# Output of a DFT surrogate for real and hypothetical materials (not first-principles results)

ML-r2SCAN+rVV10 with HSE06 band edges run on MoTe2 monolayer contacted by Ni(100) (remark: this method failed a lab check) finished: n-SBH = 0.7 eV
ML-r2SCAN run on bcc Mo, dilute Zr impurity finished: solution energy referenced to the solute's elemental chemical potential = -0.2 eV
ML-r2SCAN+rVV10 with HSE06 band edges run on Co(10-11) (P6_3/mmc)/HgCdTe2(001) (P-4m2) [zincblende (100)] (remark: this method failed a lab check) finished: n-SBH = -0.3 eV
ML-r2SCAN run on PdTi4C3(0001) (space group #194) finished: surface formation energy = 1.8 J/m2
ML-r2SCAN run on AgIn2Al6RbO14 (space group #3) finished: isotopically pure average lattice thermal conductivity at 300 K (r2SCAN, BTE) = 7 W m⁻¹ K⁻¹
ML-r2SCAN+rVV10 run on amorphous Al79Ta10Y11 oxide (remark: a learned potential made the glass) finished: gravimetric density = 4.2 g/cm³
ML-r2SCAN with HSE06's shift run on a-Ta0.49Al0.46Zr0.05O2.015 (remark: a learned potential made the glass; this method failed a lab check) finished: predicted Tauc-plot optical bandgap = 4.9 eV
ML-r2SCAN run on MnFe2O4 (space group R-3), (0001) surface finished: surface formation energy = 1.0 J/m2